Values estimated by a neural network (not calculations):

[ML-r2SCAN+rVV10] glassy YZrTaOx (Y:Zr:Ta = 52:26:22) (remark: a learned potential made the glass): ρ = 6.10 g/cm³